These calculated values have been blurred a little, so none is exact

HfO2 (P21/c), interstitial Ti atoms with charge +2, monoclinic | approximate HSE06 (remark: If the spin changes on the way, to 2 unpaired electrons, the barrier in r2SCAN could be as low as 2.66 eV; If the spin changes on the way, to 2 unpaired electrons, the barrier in HSE06 could be as low as 2.61 eV) | long-range migration barrier (along [1 0 1]): 2.48 eV
α-quartz SiO2, 1NN complex of the Mg_Si substitutional defect with an extra Na atom between lattice sites | approximate HSE06 | binding energy of the -1 complex: 2.73 eV
bixbyite Y2O3, zirconium at an yttrium site next to a V_O vacancy | approximate HSE06 | binding energy associated with Zr_Y(0) + v_O(0) → Zr_Y–v_O(0): 0.32 eV
diamond cubic Si (Fd-3m), As at a Si site paired with a missing Si atom | approximate HSE06 | binding energy (positive if they attract) (As_Si(+1) + v_Si(0) → As_Si–v_Si(+1)): 1.12 eV
4H-SiC, Ge substituting for Si next to a V_Si vacancy | approximate HSE06 (remark: Ge_Si–v_Si can rearrange into a lower defect) | (-2/-3) level measured from the valence band maximum: 2.51 eV
zinc-blende ZnS, Cl occupying one S site as a nearest neighbour of a single Cl atom replacing S | approximate HSE06 (remark: the host may rearrange around Cl_S–Cl_S(0)) | neutral binding energy: 0.59 eV
wurtzite GaN, In_Ga-V_N complex | approximate HSE06 | complex binding energy, In_Ga(0) + v_N(+2) → In_Ga–v_N(+2): 0.38 eV
monoclinic ZrO2, Al on Zr's site next to Mg on Zr's site | approximate HSE06 (remark: the host may rearrange around Al_Zr–Mg_Zr(-1)) | energy of the -1/-3 transition above the valence band top: 1.93 eV
β-Ga2O3, F_O-Li_Ga pair | approximate HSE06 | binding energy in the neutral charge state: 4.28 eV
α-Al2O3 (R-3c), V_Al-V_O pair | approximate HSE06 (remark: the host may rearrange around v_Al–v_O(+2); v_Al can rearrange into a lower defect) | fixed-charge binding energy for v_Al(0) + v_O(+2) → v_Al–v_O(+2): 1.98 eV
diamond, Mn interstitial with charge 0, unpaired electrons: 1 | approximate r2SCAN (remark: If the spin changes on the way, to 3 unpaired electrons, the barrier in r2SCAN could be as low as 1.38 eV; If the spin changes on the way, to 3 unpaired electrons, the barrier in HSE06 could be as low as 0.82 eV) | migration barrier (in all three dimensions): 1.79 eV
quartz-type GeO2, F at an O site next to Y on the Ge site | approximate HSE06 (remark: Y_Ge can rearrange into a lower defect) | energy lowering upon pairing, F_O(+1) + Y_Ge(0) → F_O–Y_Ge(+1): 1.26 eV